# Surrogate-model predictions for known or invented materials

crystal; symmetry; case; functional; remark; result
Y5Al4; C2/m; -; ML-r2SCAN meta-GGA; -; shear modulus 35 GPa
Ca3V2O8; C2/m; (201) surface, from the bulk band edges; ML-r2SCAN meta-GGA; -; ionisation energy 7.0 eV
a-Mg11Ge24Se65; -; -; ML-r²SCAN+rVV10; a learned potential made the glass; E 20 GPa
K solute in Rh at 400 K; -; -; ML-r2SCAN meta-GGA; -; GB segregation free energy -1.8 eV
Ag(001) on a MgF2(100) substrate; -; -; ML-r²SCAN+rVV10 with HSE06 band edges; -; Schottky barrier to the conduction band 2.2 eV
crystalline Nb3HfN4 on a-HfO2, with 2 O/nm² at the interface; -; -; ML-r2SCAN meta-GGA; a learned potential made the glass; work per unit area to separate the interface without relaxation 4.1 J/m²
IrS2; Pnma; F dopant on a S site; ML-r²SCAN with HSE06 band edges; further charges may be stable; (0/-) charge transition level above the VBM 1.0 eV
Ni68Ga26Mo6 amorphous alloy; -; -; ML-r2SCAN meta-GGA; "a learned potential made the glass; the modulus is about 15% above a fully relaxed glass's"; E 117 GPa